# Neural-network predictions for known or invented materials (not calculations)

| crystal | space group | system | theory | remark | result |
|---|---|---|---|---|---|
| BTa3O9(1 0 0) | C2/c, monoclinic | from the bulk band edges | ML-HSE06 | - | valence band maximum below the vacuum level 8.81 eV |
| Gd3SiN3Se2 | R-3, rhombohedral | - | ML-r²SCAN | - | effective mass of holes 1.68 m_e |
| intermetallic SrNi2Tl | R-3m, rhombohedral | - | ML-r²SCAN | - | shear modulus 25.3 GPa |
| YIn13Si2O19 | I4/mmm, tetragonal | - | ML-r²SCAN | - | shear modulus 37.2 GPa |
| Ba in Cu at 450 K | - | - | ML-r²SCAN | - | GB segregation free energy -2.33 eV |
| lithium cesium tin chloride (Li6CsSn8Cl24) | C2, monoclinic | (1 0 0) surface plane | ML-r²SCAN | - | valence band maximum below the vacuum level 6.27 eV |
| Cr3Ge2N2 | P-3m1, trigonal | - | ML-r²SCAN | - | estimated band gap Eg 0.00 eV |
| Sc2GeBr2 | R-3m, rhombohedral | at 300 K | ML-r2SCAN+rVV10 | - | lattice thermal conductivity without isotope scattering 6.9 W m⁻¹ K⁻¹ |
| largely disordered Zn3Ca gate electrode on HfO2 | - | - | ML-r²SCAN | a learned potential made the glass | unrelaxed interfacial separation energy per unit area 2.47 J/m^2 |
| ZnFePd4Al2 | P4/mmm | - | ML-r²SCAN | - | plasma energy 5.55 eV |
| BAs | F-43m, cubic | Si dopant on an As site (Si_As) | an ML model of the study of a defect (r2SCAN, against HSE06's band edges) | further charges may be stable | defect formation energy at mid-gap under the most favorable growth conditions 0.43 eV |
| H-terminated diamond(110)–VNi2Ga interface | - | - | ML-r²SCAN | - | interfacial energy per unit area (γ_int) 0.67 J/m^2 |
| strontium tin selenide (SrSn3Se4) | Pm, monoclinic | - | ML-r²SCAN | - | average LTC at 300 K excluding isotope scattering, from r2SCAN Boltzmann transport calculations 0.97 W m⁻¹ K⁻¹ |
| tetragonal BaSrTi2O6(100) [perovskite (110)] on top of tetragonal CuGaS2(110) | - | - | ML-r2SCAN+rVV10 | this method failed a lab check | ideal work of separation 1.09 J/m^2 |
| amorphous Si80Bi20 oxide | - | - | ML-r²SCAN | a learned potential made the glass | static dielectric constant ε0 6.06 |
| amorphous SiO2/HfO2 with a mixed-oxide dipole layer (50% B, 50% P) | - | - | ML-r²SCAN | a learned potential made the glass; this method failed a lab check; the HfO2 is largely crystalline | gate threshold voltage shift -0.355 V |
| Ag2BiNi2V3O12 | I4_1/acd, tetragonal | - | ML-r2SCAN+U | without LO-TO splitting | highest-frequency Γ mode without LO–TO splitting 880 cm⁻¹ |
| potassium gold tin sulfide (K2Au2SnS4) | P-1, triclinic | - | ML-HSE06 + SOC | - | effective mass of holes 1.29 m_e |
| α-V2C(110) on top of cubic BaSnO3(110) | - | - | ML-r2SCAN+rVV10 | this method failed a lab check | ideal work of separation 3.94 J/m^2 |
| iron bismuth oxide (Fe4Bi6O13) | Cc, monoclinic | - | ML-r2SCAN+U | - | shear modulus 29.4 GPa |
| Rh2O3(II) | - | interstitial Cu atom (Cu_i) | ML-HSE06 | further charges may be stable | (+/0) level relative to the valence band maximum 2.23 eV |
| non-crystalline In0.33S0.32Se0.27Si0.08 | - | - | ML-r2SCAN with HSE06's shift | a learned potential made the glass; this method failed a lab check | estimated Tauc gap 1.50 eV |
| Al2Cu4Si3Te3 | P4/nbm, tetragonal | - | ML-r²SCAN | - | B0 70 GPa |
| Zn2GeSiN4 | I-4, tetragonal | N vacancy (V_N) | ML-DD-RSH-CAM | further charges may be stable | (0/-) level relative to the valence band maximum 4.08 eV |